Approximate values: calculated results with some random noise added.

Within approximate DFT-r2SCAN, the migration barrier for 3D diffusion for B_i diffusion in hexagonal BeO (P6_3mc, no. 186, wurtzite, charge state +3) (remark: r2SCAN's barrier changed by +0.32 eV from the smaller supercell to the larger, so it may not be converged in the cell's size) comes to about 1.5 eV.
Based on approximate DFT-HSE06, the E_m in the (0 0 1) plane for B migration by the interstitial mechanism in MoS2 (P63/mmc, bulk 2H, charge -1) is estimated at about 1.2 eV.
Note on C_i diffusion in cubic GaP (F-43m, no. 216, zinc-blende, charge state +2): migration barrier for 3D diffusion with approximate DFT-r2SCAN is 0.99 eV.
We consider H_i diffusion in hexagonal AlN (P6_3mc, no. 186, wurtzite, charge state +1), for which the approximate DFT-HSE06 E_m in the (0 0 1) plane is 0.6 eV.
For Na migration by the vacancy mechanism in CaF2 (Fm-3m, fluorite-type, on Ca's site, paired with a vacancy of Ca, charge -3) (remark: The guest and the vacancy have formal charges of one sign, so they may repel, and be kept together only by the definition), approximate DFT-HSE06 gives the migration barrier for 3D diffusion as about 2.22 eV.
